| compound | theory | remark | W_sep [J/m^2] |
|---|---|---|---|
| film of orthorhombic ruthenium diphosphide (001) on hexagonal zinc oxide (112̄0) | ML-r²SCAN+rVV10 | this method failed a lab check | 1.93 |
| film of rutile iridium oxide (100) on orthorhombic strontium carbonate (001), fit 2 | ML-r²SCAN+rVV10 | this method failed a lab check | 0.79 |
| film of tetragonal AlInAs₂ (112) [zincblende (110)] on monoclinic tantalum oxynitride (111) | ML-r²SCAN+rVV10 | this method failed a lab check | 1.01 |
| film of γ′-Cu₃Al (100) on cubic calcium oxide (100) | ML-r²SCAN+rVV10 | this method failed a lab check | 0.92 |